| formula | symmetry | functional | permittivity at 633 nm (ε1) |
|---|---|---|---|
| orthorhombic Mn3Mg | Cmme, orthorhombic | ML-r²SCAN | -2.2 |